Estimated by a model fitted to DFT

At the ML-predicted HSE06 hybrid DFT level, the N–Be complex (N_C–Be_Si) in 3C-carborundum (remark: shallow levels aren't counted) shows a (0/-) CTL above the VBM of 0.6 eV.
At the estimated HSE06 hybrid DFT level, the K–vacancy complex (K_i–v_Al) in corundum (aluminium oxide) (remark: shallow levels aren't counted) shows a (+/0) CTL above the VBM of 0.98 eV.
At the estimated HSE06 hybrid DFT level, W on Hf's site next to interstitial Fe in HfO2 (Pca21) (remark: shallow levels aren't counted) shows a (3+/2+) CTL above the VBM of 2.68 eV.
According to surrogate HSE06 hybrid DFT, the Fe–Ti complex (Fe_i–Ti_Si) in beta-trisilicon tetranitride (remark: shallow levels aren't counted) has a (2+/+) CTL above the VBM of 0.62 eV.
At the surrogate HSE06 hybrid DFT level, the H–Sc complex (H_i–Sc_Si) in α-quartz silicon dioxide (P3221, No. 154) (remark: shallow levels aren't counted) shows a (0/2-) CTL above the VBM of 6.35 eV.
At the ML-predicted HSE06 hybrid DFT level, the Li–Cl complex (Li_i–Cl_i) in hexagonal boron nitride (remark: shallow levels aren't counted) shows a (+/0) CTL above the VBM of 2.2 eV.
At the surrogate HSE06 hybrid DFT level, a defect pair of a missing O atom and Re on the Sn site in rutile SnO₂ (remark: shallow levels aren't counted) shows a (4+/3+) CTL above the VBM of 1.18 eV.